Machine-learning estimates, not calculations

When Ni2Si(001) [Pnma] on top of SnSb2Te4(0001) [R-3m] is calculated with ML-estimated r2SCAN+rVV10 (remark: this method failed a lab check: work of separation), the work of interfacial separation is 1.1 J/m2.
We ran ML-estimated r2SCAN+rVV10 on Cmcm ZrSi2(010) on P63/mmc Ti3SiC2(0001) and found that its work of interfacial separation is 5.3 J/m2.
When La(111) on a C(110) (diamond type) substrate is calculated with ML-estimated r2SCAN+rVV10 (remark: this method failed its lab check), the work of separation (WoS) is 3.9 J/m2.
We ran ML-estimated r2SCAN+rVV10 on Ni2B(211) [I4/mcm] on top of YMg(110) [Pm-3m] and found that its work of interfacial separation is 3.7 J/m2.
When Cmcm Hf3AlN(001) on Cmcm SrSn(010) is calculated with ML-estimated r2SCAN+rVV10, the work of interfacial separation is 1.3 J/m2.
When Fd-3m SrPd2(111) on Fm-3m Ag(110) is calculated with ML-estimated r2SCAN+rVV10, the work of interfacial separation is 1.8 J/m2.
When HoHg(110) [Pm-3m] on top of Ba2ZnO3(001) [C2/c] is calculated with ML-estimated r2SCAN+rVV10 (remark: this method failed a lab check: work of separation), the work of interfacial separation is 1.7 J/m2.
We ran ML-estimated r2SCAN+rVV10 on Fm-3m Na2O(111) on Fm-3m HgF2(111) and found that its work of interfacial separation is 1.5 J/m2.
When TaRu(111) [P4/mmm] on top of Rb2PtC2(10-10) [P-3m1] is calculated with ML-estimated r2SCAN+rVV10 (remark: this method failed a lab check: work of separation), the work of interfacial separation is 0.6 J/m2.
When RuAl(110) on a B-terminated CuAl2-structured Ta2B(001) substrate is calculated with ML-estimated r2SCAN+rVV10 (remark: this method has passed no lab check, and failed one on pairs that react), the work of separation (WoS) is 4.7 J/m2.
When LuIr2(110) [Fd-3m] on top of ZnTe(110) [F-43m] is calculated with ML-estimated r2SCAN+rVV10 (remark: this method failed a lab check: work of separation), the work of interfacial separation is 2 J/m2.
We ran ML-estimated r2SCAN+rVV10 on KO(010) [Cmce] on top of NaLuS2(0001) [R-3m] and found that its work of interfacial separation is 0.9 J/m2.
When NbRu(110) [P4/mmm] on top of MoTe2(0001) [P63/mmc] is calculated with ML-estimated r2SCAN+rVV10 (remark: this method failed a lab check: work of separation), the work of interfacial separation is 1.5 J/m2.
When Pd3Sn(100) [Pm-3m] on top of SrHCl(001) [P4/nmm] is calculated with ML-estimated r2SCAN+rVV10 (remark: this method failed a lab check: work of separation), the work of interfacial separation is 0.8 J/m2.
We ran ML-estimated r2SCAN+rVV10 on Ni(001) on an andalusite-structured Al2SiO5(001) substrate (remark: this method failed a lab check: a work of adhesion's change between two substrates) and found that its work of separation (WoS) is 1.2 J/m2.
When P21/m In6S7(100) on P-4m2 AlGaAs2(100) [zincblende (110)] is calculated with ML-estimated r2SCAN+rVV10, the work of interfacial separation is 1.1 J/m2.
When YPd3(100) [Pm-3m] on top of BiInO3(110) [Pna21] is calculated with ML-estimated r2SCAN+rVV10 (remark: this method failed a lab check: work of separation), the work of interfacial separation is 1.7 J/m2.
We ran ML-estimated r2SCAN+rVV10 on MoO2(100) [P42/mnm] on top of TiB(101) [Pnma] and found that its work of interfacial separation is 4 J/m2.
When NdPt2(111) [Fd-3m] on top of Li(111) [Im-3m] is calculated with ML-estimated r2SCAN+rVV10, the work of interfacial separation is 2.4 J/m2.
We ran ML-estimated r2SCAN+rVV10 on Ti3AlC(100) [Pm-3m] on top of Zr5Al3C(10-10) [P63/mcm] and found that its work of interfacial separation is 3.2 J/m2.
When R-3m Y2C(0001) on Fm-3m KBr(100) is calculated with ML-estimated r2SCAN+rVV10 (remark: this method failed a lab check: work of separation), the work of interfacial separation is 0.4 J/m2.
When ZnTe(110) [F-43m] on top of GeS(100) [Pnma] is calculated with ML-estimated r2SCAN+rVV10, the work of interfacial separation is 0.3 J/m2.
When Hf5Ge3(0001) [P63/mcm] on top of La2O2Se(0001) [P-3m1] is calculated with ML-estimated r2SCAN+rVV10 (remark: this method failed a lab check: work of separation), the work of interfacial separation is 1.8 J/m2.
We ran ML-estimated r2SCAN+rVV10 on Fe3Al(110) [Fm-3m] on top of Na2S(111) [Fm-3m] (remark: this method failed a lab check: work of separation) and found that its work of interfacial separation is 0.7 J/m2.
When AgScO2(11-20) [R-3m] on top of InGaN2(010) [Pmc21] [wurtzite (10-10)] is calculated with ML-estimated r2SCAN+rVV10, the work of interfacial separation is 2.1 J/m2.
When P-31m Ta2N(0001) on R3m ZrCl2(0001) is calculated with ML-estimated r2SCAN+rVV10 (remark: this method failed a lab check: work of separation), the work of interfacial separation is 0.3 J/m2.
When Co2B(101) [I4/mcm] on top of SrY2O4(001) [Pnma] is calculated with ML-estimated r2SCAN+rVV10 (remark: this method failed a lab check: work of separation), the work of interfacial separation is 1.5 J/m2.
When Cu3Ge(001) [Pmmn] on top of NaMgF3(010) [Pnma] is calculated with ML-estimated r2SCAN+rVV10 (remark: this method failed a lab check: work of separation), the work of interfacial separation is 0.5 J/m2.
We ran ML-estimated r2SCAN+rVV10 on Cu(111) on an Al-terminated 211 MAX-structured Ti2AlC(0001) substrate (remark: this method has passed no lab check, and failed one on pairs that react) and found that its work of separation (WoS) is 3.2 J/m2.
We ran ML-estimated r2SCAN+rVV10 on Ti5Se4(110) [I4/m] on top of HfRu(100) [Pm-3m] and found that its work of interfacial separation is 2.7 J/m2.
We ran ML-estimated r2SCAN+rVV10 on Nb3Pt(100) [Pm-3n] on top of Cu(110) [Fm-3m] and found that its work of interfacial separation is 3.8 J/m2.
We ran ML-estimated r2SCAN+rVV10 on Pd(111) on a SiC(110) (zinc blende type) substrate (remark: this method failed its lab check) and found that its work of separation (WoS) is 3.8 J/m2.